Estimated by a model fitted to DFT

When Mn_{Al}-Cu_{Al} in Al1 As1 is calculated with ML-predicted HSE06, the binding energy (positive if they attract) (between neutral defects) is 0.36 eV.
We ran ML-HSE06 on Cu_{i}-Si_{N} in Ga1 N1 and found that its binding energy (positive if they attract) (Fermi level at the valence band's top) is -0.6 eV.
When Ni_{i}-Li_{i} in beta-Ga2O3 [C2/m] is calculated with ML-estimated HSE06, the binding energy (positive if they attract) (Li_i(+1) + Ni_i(+2) → Li_i–Ni_i(+3)) is -0.63 eV.
We ran ML-predicted HSE06 on Nb_{Y}-B_{Y} in cubic Y2O3 [Ia-3] and found that its binding energy (positive if they attract) (between neutral defects) is 0.67 eV.
We ran surrogate HSE06 on Cu_{Ga}-Ba_{Ga} in As1 Ga1 and found that its binding energy (positive if they attract) (Ba_Ga(+1) + Cu_Ga(0) → Ba_Ga–Cu_Ga(+1)) is 0.64 eV.
When Na_{i}-Vac_{Hf} in m-HfO2 is calculated with surrogate HSE06, the binding energy (positive if they attract) (between neutral defects) is 5.92 eV.
We ran ML-predicted HSE06 on Cl_{i}-Si_{In} in In1 P1 and found that its binding energy (positive if they attract) (Si_In(+1) + Cl_i(-1) → Si_In–Cl_i(0)) is 0.63 eV.
When Na_{i}-Ag_{Si} in Si is calculated with estimated HSE06, the binding energy (positive if they attract) (between neutral defects) is 1.14 eV.
When H_{i}-Be_{i} in low quartz (SiO2) is calculated with ML-predicted HSE06, the binding energy (positive if they attract) (Be_i(0) + H_i(+1) → Be_i–H_i(+1)) is 3.79 eV.
When H_{i}-Bi_{Si} in zinc-blende Si0.5Ge0.5 (compositionally ordered alloy) is calculated with ML-HSE06, the binding energy (positive if they attract) (Bi_Si(+1) + H_i(+1) → Bi_Si–H_i(+2)) is -0.23 eV.
When Pd_{C}-N_{C} in diamond (C) is calculated with estimated HSE06, the binding energy (positive if they attract) (N_C(0) + Pd_C(-1) → N_C–Pd_C(-1)) is 3.96 eV.
We ran ML-estimated HSE06 on Mg_{Ge}-In_{Ge} in Ge and found that its binding energy (positive if they attract) (In_Ge(-1) + Mg_Ge(-2) + 2 h⁺ → In_Ge–Mg_Ge(-1)) is 0.09 eV.
When Li_{i}-As_{Si} in β-Si3N4 is calculated with surrogate HSE06, the binding energy (positive if they attract) (between neutral defects) is 3.55 eV.
We ran surrogate HSE06 on Nb on Ti's site next to Sn on Ti's site in rutile TiO2 [P42/mnm] and found that its binding energy (positive if they attract) (Nb_Ti(+1) + Sn_Ti(0) → Nb_Ti–Sn_Ti(+1)) is -0.06 eV.
When Zn on Al's site next to interstitial K in alpha-Al2O3 [R-3c] is calculated with surrogate HSE06, the binding energy (positive if they attract) (Zn_Al(-1) + K_i(+1) → Zn_Al–K_i(0)) is 0.71 eV.
We ran estimated HSE06 on Be_{i}-Ga_{S} in tungstenite (WS2) [P63/mmc] and found that its binding energy (positive if they attract) (Ga_S(-1) + Be_i(+2) → Ga_S–Be_i(+1)) is 1.72 eV.
When Te_{O}-K_{In} in bixbyite In2O3 is calculated with surrogate HSE06, the binding energy (positive if they attract) (K_In(0) + Te_O(+4) → K_In–Te_O(+4)) is 4.51 eV.
When Y_{Zn}-Cl_{Se} in Se1 Zn1 is calculated with ML-HSE06, the binding energy (positive if they attract) (Cl_Se(+1) + Y_Zn(+1) → Cl_Se–Y_Zn(+2)) is -0.28 eV.
We ran estimated HSE06 on Li on Zr's site next to interstitial Hf in HfZrO4 [Pc] (an ordered alloy) and found that its binding energy (positive if they attract) (Li_Zr(-3) + Hf_i(+1) → Li_Zr–Hf_i(-2)) is 1.6 eV.
We ran surrogate HSE06 on Li_{i}-P_{O} in cubic Sc2O3 [Ia-3] and found that its binding energy (positive if they attract) (P_O(+3) + Li_i(+1) → P_O–Li_i(+4)) is -0.34 eV.
We ran ML-predicted HSE06 on C_{i}-Ti_{Zn} in sphalerite (ZnS) and found that its binding energy (positive if they attract) (Fermi level at the valence band's top) is -1.39 eV.
When Vac_{N}-Li_{B} in cubic BN is calculated with ML-estimated HSE06, the binding energy (positive if they attract) (Li_B(0) + v_N(+2) → Li_B–v_N(+2)) is 4.11 eV.
When H_{i}-Mg_{Sn} in α-SnO [P4/nmm] is calculated with surrogate HSE06, the binding energy (positive if they attract) (Fermi level at the conduction band's bottom) is 0.87 eV.
We ran estimated HSE06 on N_{i}-In_{Zr} in monoclinic ZrO2 and found that its binding energy (positive if they attract) (Fermi level at the conduction band's bottom) is -0.27 eV.
When P_{Si}-As_{Hf} in zircon-type HfSiO4 is calculated with ML-HSE06, the binding energy (positive if they attract) (between neutral defects) is 3.93 eV.
When Be_{i}-N_{O} in rutile SnO2 [P42/mnm] is calculated with ML-predicted HSE06, the binding energy (positive if they attract) (N_O(0) + Be_i(+2) → N_O–Be_i(+2)) is 0.12 eV.
When Sr_{B}-Sn_{B} in c-BAs is calculated with surrogate HSE06, the binding energy (positive if they attract) (Sn_B(+1) + Sr_B(+1) → Sn_B–Sr_B(+2)) is -0.08 eV.
We ran surrogate HSE06 on Te_{P}-F_{P} in Ga1 P1 and found that its binding energy (positive if they attract) (Fermi level at the valence band's top) is -0.4 eV.
We ran ML-predicted HSE06 on Bi on C's site next to Cd on C's site in 3C-SiC [F-43m] and found that its binding energy (positive if they attract) (Fermi level at the valence band's top) is -0.08 eV.
When Ga on La's site next to a vacancy of La in hexagonal La2O3 [P-3m1] is calculated with surrogate HSE06, the binding energy (positive if they attract) (Fermi level at the conduction band's bottom) is -0.39 eV.
We ran ML-estimated HSE06 on In_{Ti}-C_{Sr} in tetragonal SrTiO3 and found that its binding energy (positive if they attract) (C_Sr(0) + In_Ti(-1) → C_Sr–In_Ti(-1)) is 0.22 eV.
We ran estimated HSE06 on O_{i}-Ta_{In} in CuAu-type In0.5Ga0.5As (compositionally ordered alloy) and found that its binding energy (positive if they attract) (Fermi level at the conduction band's bottom) is 0.38 eV.